Zn on AlGaN2(000-1) by ML-r2SCAN → interfacial energy γ 1.44 J m-2
LaZn/AlGaSb2(001) stack by ML-r2SCAN → interfacial energy γ -1.35 J m-2
TiB2/CdSe(0001) stack by ML-r2SCAN → interfacial energy γ 1.50 J m-2
Er2Pt/Cd2SeTe(001) stack by ML-r2SCAN → interfacial energy γ -1.22 J m-2